README: all listed values are machine-learned estimates of what the stated method would give and should not be cited as calculations or measurements. Some random noise has been added.

If surrogate HSE06 is used for a single Li interstitial attached to a vacancy with two Mg on neighbouring lattice sites in Ge (Fd-3m) (remark: all defects neutral), the resulting stepwise interstitial binding energy is 1.05 eV.
The surrogate HSE06 result for the total binding energy (fully separated minus clustered, neutral charge states throughout) of a cluster of one C and three Be substituted next to a vacancy in silicon is about 4.8 eV.
The surrogate HSE06 result for the pair binding energy (energy of the isolated neutral defects minus that of the neutral pair) of one Ba atom in place of a host Ge atom and interstitial F side by side in SiGe, ordered as zinc blende (the real alloy is random) is about 1.69 eV.
[surrogate HSE06] The sequential binding energy (energy with which the preformed neutral cluster holds one further neutral interstitial) for a vacant site bordered by one Al in substitutional positions in silicon with interstitial Li attached is 1.5 eV.
The incremental binding energy (separate cluster and interstitial minus the combined complex, all neutral) that surrogate HSE06 assigns to the defect in germanium made by adding a single Al interstitial to the S3V complex is 3.38 eV.
For the binding energy (energy released when two neutral defects form a neutral pair) for a single Ni interstitial next to interstitial Cu in germanium, the surrogate HSE06 value is about 0.7 eV.
For the association energy (energy released on pairing, with all species neutral) of a pair of adjacent defects in Si (Fd-3m) comprising a single Cu atom replacing Si and the Sb_Si substitutional defect, surrogate HSE06 yields 1.97 eV.
The surrogate HSE06 number for the interstitial trapping energy of interstitial Li attached to a cluster of three Mg substituted next to a vacancy in Ge (remark: all defects neutral) is 1.2 eV.
For Pt at an interstitial site added to the SnV complex in Si (remark: all defects neutral), surrogate HSE06 gives the interstitial-to-cluster binding energy as 3.8 eV.
The surrogate HSE06 prediction for the neutral-pair binding energy (positive when the pair is more stable than its separate neutral parts) of a complex of a single vacancy and a single Hf atom replacing Si at nearest-neighbour separation in Si (Fd-3m) is 3.09 eV.
For the Cr interstitial attached to a vacancy decorated with one Mg on adjacent substitutional sites in germanium, the neutral-interstitial binding energy at the surrogate HSE06 level of theory is about 2.5 eV.
Note that the surrogate HSE06 total cluster binding energy for the vacancy-centred GaAsV cluster in Si (remark: all defects neutral) is 3.2 eV.
In this work, the pair binding strength (energy by which the neutral pair lies below its separate neutral constituents) for SiGe, ordered as zinc blende (the real alloy is random) containing Sb substituting for Si and W substituting for Si as nearest neighbours at the surrogate HSE06 level is 1.7 eV.
We report the surrogate HSE06 neutral complex binding energy for the In_Si substitutional defect paired with a single Ag interstitial at nearest-neighbour distance in SiGe, ordered as zinc blende (the real alloy is random) as 1.6 eV.
Result for substitutional Sc on the Si site with one Ca atom in place of a host Ge atom as its nearest neighbour in SiGe, ordered as zinc blende (the real alloy is random) (remark: all defects neutral), surrogate HSE06 level, pairwise binding energy: 2.5 eV.
